Estimated by a model fitted to DFT

We ran estimated HSE06 on the 1NN complex of Hf on the Al sublattice with an interstitial Ni atom in alpha-Al2O3 in R-3c and found that its binding energy for E_F pinned at the valence band's top is -1.41 eV.